{"formula": "IrRhSi2", "sg": "P21/m", "case": "Rh–Ir antisite pair, charge: 0", "xc": "ML-r2SCAN meta-GGA", "formation energy of a pair of neighbouring anti-site defects [eV]": 0.2}
{"formula": "Ca2NF", "sg": "Fd-3m", "case": "Al_{N}", "xc": "ML-DD-RSH-CAM", "remark": "further charges may be stable", "(0/1−) defect level above the top of the valence band [eV]": 2.9}
{"formula": "BeHoB", "sg": "P63/mmc", "xc": "ML-r2SCAN meta-GGA", "bulk resistivity at room temperature [uOhm cm]": 30}
{"formula": "BaO (110)/Al3Sc (111) interface", "xc": "ML-r²SCAN+rVV10", "remark": "this method failed a lab check", "ideal work of separation [J m-2]": 1.4}
{"formula": "Ti4SiC3", "sg": "P63/mmc", "xc": "ML-GGA-PBEsol", "bulk resistivity at room temperature [uOhm cm]": 18}
{"formula": "Fm-3m MgS(100) on Fm-3m PbS(100)", "xc": "ML-r²SCAN+rVV10", "remark": "this method failed a lab check", "ideal work of separation [J m-2]": 0.5}
{"formula": "CoNiMgF6", "sg": "P-31c", "xc": "ML-r²SCAN+U and HSE06", "ε(0)": 5.6}
{"formula": "CdPt2Ru3O12", "sg": "Cmmm", "xc": "ML-r2SCAN meta-GGA", "estimated VBM–CBM gap [eV]": 0.0}
{"formula": "cubic PtSn2 (111) deposited on hexagonal Si3N4 (10-10), lattice match 2", "xc": "ML-r²SCAN+rVV10", "remark": "this method failed a lab check", "ideal work of separation [J m-2]": 1.7}
{"formula": "Mo2Li2S3 (010)", "sg": "P-1", "xc": "ML-r2SCAN meta-GGA", "surface energy γ [J m-2]": 0.4}
{"formula": "amorphous Al45La37Hf18 oxynitride with 28% N", "xc": "ML-r²SCAN+rVV10", "remark": "a learned potential made the glass", "ΔE_f [eV atom⁻¹]": -2.9}
{"formula": "melt-quenched amorphous Ti0.68Ba0.32O1.68", "xc": "ML-r²SCAN with HSE06's shift", "remark": "a learned potential made the glass; this method failed a lab check", "estimated E_g (Tauc) [eV]": 4.4}
{"formula": "a-HfO2/W3Mg interface", "xc": "ML-r2SCAN meta-GGA", "remark": "a learned potential made the glass", "ideal work of separation with unrelaxed surfaces [J m-2]": 2.4}
{"formula": "RhAlBa6Se8F2", "sg": "Fdd2", "xc": "ML-r²SCAN+rVV10", "effective mass of electrons [m_e]": 5}
{"formula": "amorphous Fe67B16Ni10W7", "xc": "ML-r2SCAN meta-GGA", "remark": "a learned potential made the glass", "ΔE_f [eV atom⁻¹]": 0.1}
{"formula": "Zn2Ge6Sn2AsP9 (102)", "sg": "P1", "xc": "ML-r²SCAN+rVV10", "surface energy γ [J m-2]": 1.0}